Estimates for ideal, clean interfaces

{"formula": "film of LaSb(100) on K₂Pt(111)", "xc": "surrogate r2SCAN+rVV10", "remark": "this method failed a lab check: work of separation", "work of separation [J/m²]": 0.6}
{"formula": "film of NiMnSb(110) on LaOCl(001)", "xc": "surrogate r2SCAN+rVV10", "remark": "this method failed a lab check: work of separation", "work of separation [J/m²]": 0.43}
{"formula": "film of Zn(0001) on Ho(0001)", "xc": "surrogate r2SCAN+rVV10", "work of separation [J/m²]": 2.35}
{"formula": "film of Cu(111) on TmAu(100)", "xc": "surrogate r2SCAN+rVV10", "work of separation [J/m²]": 2.97}
{"formula": "film of TiW(110) [bcc (110)] on ZnGeP₂(110)", "xc": "surrogate r2SCAN+rVV10", "remark": "this method failed a lab check: work of separation", "work of separation [J/m²]": 3.19}
{"formula": "film of Ti₅Se₄(100) on Cs₂SnCl₆(111)", "xc": "surrogate r2SCAN+rVV10", "remark": "this method failed a lab check: work of separation", "work of separation [J/m²]": 0.44}
{"formula": "Ni(111) on PbF2(110) (fluorite structure)", "xc": "surrogate r2SCAN+rVV10", "remark": "this method failed a lab check: a work of adhesion's change between two substrates", "work of separation [J/m²]": 0.74}
{"formula": "film of MgAl₂C₂(0001) on CaMg₂As₂(0001)", "xc": "surrogate r2SCAN+rVV10", "work of separation [J/m²]": 0.81}